Fe8BeBAs4 (I422), (100) surface
functional: ML-RPBE
oxygen adsorption energy calculated with the RPBE functional: -0.4 eV

Ag2HgSnSe4 (I-4), (123)-oriented surface
functional: an ML model of the study of adsorption in HSE06 (starting from r2SCAN+rVV10's structures)
CO adsorption energy (HSE06): -0.2 eV

Ge5WO13 (P2/m), (001)-oriented surface
functional: an ML model of the study of adsorption in HSE06+D4 (starting from r2SCAN's structures)
HSE06-D4 adsorption energy of H2O: -1.2 eV

ordered PdGe0.5Sn1.5 (Pcca), (101)-oriented surface
functional: ML-RPBE
carbon adsorption energy calculated with the RPBE functional: 3.9 eV

Ti2AgC (P63/mmc), (0001) surface
functional: ML-RPBE
*OH adsorption energy ΔE from RPBE: -2.4 eV

Y4Pb3 (I-43d), (321) surface
functional: ML-BEEF-vdW, on RPBE's structures
energy of adsorption E_ad of hydrogen at the BEEF-vdW level: -0.8 eV

NbB (Pnma), (100) surface
functional: ML-RPBE
*CO adsorption energy ΔE from RPBE: -2.2 eV

CaCu4Ga2 (Cmmm), (221)-oriented surface
functional: ML-DFT (r2SCAN)
meta-GGA (r2SCAN) adsorption energy for *N: -0.2 eV

Y3Pd12Cu (P4/mmm), (001) surface
functional: ML-RPBE
*OH adsorption energy ΔE from RPBE: 0.1 eV

ThRh3Zn2 (P-3m1), (01-11) surface
functional: ML-RPBE
chlorine adsorption energy calculated with the RPBE functional: -1.6 eV

Sc2Ti2O7 (C2/m), (110)-oriented surface
functional: an ML model of the study of adsorption in HSE06 (starting from r2SCAN+rVV10's structures)
CO adsorption energy (HSE06): -0.3 eV

Zr5Sb3B (P63/mcm), (10-12)-oriented surface
functional: ML-BEEF-vdW, on RPBE's structures
BEEF-vdW adsorption energy of OH: -2.2 eV

GdNbGe (P4/nmm), (001)-oriented surface
functional: an ML model of the study of adsorption in HSE06+D4 (starting from r2SCAN+rVV10's structures)
oxygen adsorption energy E_ads at the HSE06-D4 level: -1.7 eV

SrAlF6 (Fm-3m), (311)-oriented surface
functional: ML-RPBE
*HCOO adsorption energy ΔE from RPBE: -0.4 eV

Ca2Au2As (C2/c), (101)-oriented surface
functional: ML-RPBE
oxygen adsorption energy calculated with the RPBE functional: -0.6 eV

Sr6Tm26In7Cu6 (R-3m), (10-17) surface
functional: ML-DFT (r2SCAN)
meta-GGA (r2SCAN) adsorption energy for *H: -1.2 eV